Within ML-DD-RSH-CAM, Cr_Zn in ordered Mg₀.₅Zn₀.₅GeAs₂ [I-4, tetragonal] (remark: further charges may be stable) is found to have a transition level above valence band (+1/0) of 0.14 eV.